Ba4Ta3O10 in I4/mmm, tetragonal was studied in ML-DFT-r2SCAN (remark: without LO-TO splitting), where its highest Γ-point phonon frequency equals 616 1/cm. Within ML-DFT-r2SCAN, Zr3Ta3Ge3N13 in C2, monoclinic (remark: without LO-TO splitting) is found to have a highest Γ-point phonon frequency of 846 1/cm. Within ML-PBE0, C-type terbium(III) oxide (remark: without LO-TO splitting) is found to have a highest Γ-point phonon frequency of 587 1/cm. KVTeO6 in Cc, monoclinic was studied in ML-r2SCANh (remark: without LO-TO splitting), where its highest Γ-point phonon frequency equals 898 1/cm.